Machine-learning estimates, not calculations

Q: What does ML-r2SCAN+rVV10 give for the Os (0001)/valentinite-structured Sb₂O₃ (100) interface (remark: this method failed a lab check: a work of adhesion's change between two substrates)?
A: The work of separation is 0.8 J/m².

Task: estimate the ML-r2SCAN+rVV10 result for Fd-3m Ge(100) on F-43m GaAs(100).
Answer: work of separation 1.3 J/m²